Surrogate-model predictions

Pnnm CuSe2(101) on P6/mmm NbAu2(11-20) by ML-predicted r2SCAN+rVV10 => ideal work of separation 2.1 J m-2